Machine-learning estimates, not calculations

{"formula": "orthorhombic CoGe2(201) on top of orthorhombic Y3Ge4(001)", "xc": "ML-estimated r²SCAN+rVV10", "interfacial work of separation [J/m2]": 2.2}
{"formula": "α-Al(110) on top of Ruddlesden-Popper Ba2ZrS4(001)", "xc": "ML-estimated r²SCAN+rVV10", "remark": "this method failed a lab check: work of separation", "interfacial work of separation [J/m2]": 0.8}